1. Ag3 Ce3 Ga8 (space group No. 71): ML-r2SCAN ΔE$_{f}$ -0.5 eV per atom
2. As1 Ge2 S1 (space group No. 166): ML-r2SCAN+rVV10 bulk elastic modulus 63 GPa
3. ZnWO$_{4}$(010)/CuGaTe$_{2}$(110) interface: ML-r2SCAN+rVV10 with HSE06 band edges VBO (ZnWO$_{4}$ relative to CuGaTe$_{2}$) -3.2 eV
4. Si10 Zn7 (space group No. 43), Ga incorporated on the Si sublattice: ML-DD-RSH-CAM (remark: further charges may be stable) (-/0) thermodynamic transition level above the valence band edge 0.1 eV
5. ordered Mg$_{0.25}$Hg$_{0.25}$Zn$_{0.5}$Se (space group No. 121), I incorporated on the Se sublattice, in the growth that favours it most: ML-r2SCAN+rVV10 with HSE06 band edges (remark: further charges may be stable) defect formation energy with E$_{F}$ halfway between the VBM and CBM 0.7 eV
6. In2B2Se3S3 (space group I-43d), interstitial Se: ML-r2SCAN with HSE06 band edges (remark: further charges may be stable) (0/+) thermodynamic transition level above the valence band edge 0.7 eV
7. O12 Sc4 Ti3 (112) surface (space group No. 2): ML-r2SCAN γ$_{surf}$ 1.0 J m-2
8. CuTe(001) on top of SrMg$_{2}$Bi$_{2}$(0001): ML-r2SCAN+rVV10 with HSE06 band edges (remark: this method failed a lab check) n-type Schottky barrier 1.2 eV